Estimated by a model fitted to DFT

Crystal  Functional  Remark  Ideal work of separation [J/m^2]
ZrB12(111) [Fm-3m]/LiTa3O8(010) [C2/c]  ML-estimated r2SCAN+rVV10  this method failed a lab check: work of separation  2.02